Calculated results with some random noise added

approximate DFT-HSE06 run on monoclinic HfO2, Lu incorporated on the Hf sublattice complexed with Lu incorporated on the Hf sublattice (Lu_Hf–Lu_Hf) (remark: the host may rearrange around Lu_Hf–Lu_Hf(0)) finished: transition level above valence band (0/-2) = 0.7 eV